Task: estimate the ML-r2SCAN+U result for the CaCdZrTiO6 (110) surface (space group P42) (from the bulk band edges).
Answer: E_vac − E_VBM 6.28 eV

Task: estimate the ML-r2SCAN meta-GGA result for the (0001) surface of Cs3Cu2AgBi2 (space group R-3m) (from the bulk band edges).
Answer: E_vac − E_VBM 2.37 eV